Machine-learning estimates, not calculations

{"compound": "I4/mcm CoSn₂(110)/Pm3̄m TbHg(100) interface", "method": "ML-r2SCAN+rVV10", "separation work [J m-2]": 2.8}
{"compound": "Pm-3n V3Sn(100) on Pca21 ZrO2(110)", "method": "ML-r2SCAN+rVV10", "remark": "this method failed a lab check: work of separation", "separation work [J m-2]": 2.8}
{"compound": "matlockite-structured LaOBr(001) covered by Ga(010)", "method": "ML-r2SCAN+rVV10", "remark": "this method failed a lab check: a work of adhesion's change between two substrates", "ideal work of separation (W_sep) [J m-2]": 0.3}
{"compound": "P6₃/mmc Sr(101̄0)/I4/mmm Bi₂O₂Te(112) interface", "method": "ML-r2SCAN+rVV10", "remark": "this method failed a lab check: work of separation", "separation work [J m-2]": 2}
{"compound": "F4̄3m InP(110)/P3̄m1 BaMg₂Bi₂(0001) interface", "method": "ML-r2SCAN+rVV10", "separation work [J m-2]": 0.8}
{"compound": "Fd3̄m LaMg₂(100)/P4₂/mnm TiO₂(110) interface", "method": "ML-r2SCAN+rVV10", "remark": "this method failed a lab check: work of separation", "separation work [J m-2]": 2.3}
{"compound": "P6₃/mmc Ru(0001)/P6₄22 TaSi₂(0001) interface", "method": "ML-r2SCAN+rVV10", "separation work [J m-2]": 5.8}
{"compound": "Im3̄m K(111)/Cmcm BaPdS₂(010) interface", "method": "ML-r2SCAN+rVV10", "remark": "this method failed a lab check: work of separation", "separation work [J m-2]": 0.7}
{"compound": "Fd3̄m Si(110)/Fm3̄m NaBr(100) interface", "method": "ML-r2SCAN+rVV10", "separation work [J m-2]": 0.2}
{"compound": "F4̄3m ZnSe(110)/I4̄2d MgSiAs₂(001) interface", "method": "ML-r2SCAN+rVV10", "separation work [J m-2]": 0.8}
{"compound": "I4/mmm MoSi2(001) on P4/mmm TaRu(111)", "method": "ML-r2SCAN+rVV10", "separation work [J m-2]": 4.7}
{"compound": "Ta-terminated CuAl2-structured Ta₂B(001) covered by TiN(001)", "method": "ML-r2SCAN+rVV10", "remark": "this method has passed no lab check, and failed one on pairs that react", "ideal work of separation (W_sep) [J m-2]": 3.8}